ML estimates for materials that may not exist (not simulated directly)

ML-r²SCAN run on Lu on diamond(110) finished: areal energy density of the interface = 2.49 J/m^2
ML-r2SCAN+rVV10 run on CeZrGeBi2W (space group F-43m) (remark: without LO-TO splitting) finished: highest-frequency Γ mode without LO–TO splitting = 217 cm^-1
ML-HSE06 with spin–orbit coupling run on Si0.71875Ge0.21875Sn0.0625–AlAs1−xSbx (x = 0.1875) heterointerface grown on Ge(001) (remark: this method failed a lab check) finished: VBO (Si0.71875Ge0.21875Sn0.0625 − AlAs0.8125Sb0.1875) = 0.36 eV
ML-HSE06 with spin–orbit coupling run on InxAl1−xP (x = 0.9375)–AlSb heterointerface grown on InP(001) (remark: this method failed a lab check) finished: CBO (AlSb − In0.9375Al0.0625P) = 0.50 eV
ML-G0W0 with spin-orbit coupling run on Na2Sr3CeS6 (space group C2/m) finished: estimated bandgap energy = 3.09 eV
ML-r2SCAN+rVV10 run on Zr15Sr2Hg2Sb (space group R-3m), neutral Va_Zr center, Zr-rich conditions finished: E_f = 1.37 eV
ML-r2SCAN with HSE06 band edges run on Mg2TaN3 (space group C2/m), Tl_Mg center, growth conditions giving the lowest defect formation energy (remark: further charges may be stable) finished: defect formation energy at mid-gap = 2.67 eV
an ML model of the study of adsorption in HSE06 (starting from r2SCAN's structures) run on HfTe2 (space group Pbca), (210) slab finished: HSE06 adsorption energy of S = -0.35 eV
ML-r²SCAN run on LiCuAl2S4 (space group Pmn21), at 300 K finished: κL (isotopically pure) = 7.9 W/mK
ML-r2SCAN+rVV10 run on Al4ZnTe2Se3S2 (space group P-1) finished: CBM effective mass = 0.44 m₀
ML-r²SCAN run on ruthenium in nickel at 800 K finished: ΔG_seg at grain boundaries = -0.23 eV
ML-r2SCAN on a learned potential's paths run on CoPd2 (space group Immm), Pd migration by the vacancy mechanism, path: the easiest finished: diffusion barrier = 0.82 eV
ML-PBEsol run on Rh3Bi5Se (space group I4mm) finished: estimated bandgap energy = 0.00 eV
ML-PBEsol run on Nb5B6 (space group Cmmm), (201) surface finished: electron work function = 4.37 eV
ML-r2SCAN+rVV10 run on film of PrCd(110) (Pm-3m) on NdCd(110) (Pm-3m) (remark: this method failed a lab check) finished: work per unit area to separate the interface into two free surfaces = 2.00 J/m^2
ML-r²SCAN run on a-ZnO-SiO2-MgO-In2O3 (molar ratio 52.8:30.5:15.2:1.5) (remark: a learned potential made the glass) finished: static k value = 9.4